Estimated by a model fitted to DFT

rutile titania, Sb_Ti-Ga_Ti; ML-estimated HSE06 hybrid DFT; binding energy (positive if they attract) (Ga_Ti(+1) + Sb_Ti(+1) → Ga_Ti–Sb_Ti(+2)) 0.03 eV
bixbyite indium sesquioxide, Co_i-C_O; ML-predicted HSE06 hybrid DFT; binding energy (positive if they attract) (C_O(+2) + Co_i(+1) → C_O–Co_i(+3)) -0.13 eV
wurtzite AlN in P63mc, Be on Al's site next to Fe on Al's site; surrogate HSE06 hybrid DFT; binding energy (positive if they attract) (Fermi level at the conduction band's bottom) -0.43 eV
carbon (C) in Fd-3m, Ba_C-B_C; surrogate HSE06 hybrid DFT; binding energy (positive if they attract) (B_C(-1) + Ba_C(+2) → B_C–Ba_C(+1)) 3.2 eV
hafnium zirconate (HfZrO4) in Pc, Li_i-V_Zr, ordered alloy phase; ML-predicted HSE06 hybrid DFT; binding energy (positive if they attract) (v_Zr(-4) + Li_i(+1) → v_Zr–Li_i(-3)) 2.77 eV
indium gallium zinc oxide (InGaZnO4) in P2/m, H_i-Mg_Ga, ordered alloy phase; ML-predicted HSE06 hybrid DFT; binding energy (positive if they attract) (Fermi level at the valence band's top) 0.23 eV
wurtzite GaN in P63mc, Cl on N's site next to interstitial Ga; ML-estimated HSE06 hybrid DFT; binding energy (positive if they attract) (Cl_N(0) + Ga_i(+1) + e⁻ → Cl_N–Ga_i(0)) 0.68 eV
m-zirconium oxide, Ni_i-W_Zr; ML-predicted HSE06 hybrid DFT; binding energy (positive if they attract) (between neutral defects) 0.46 eV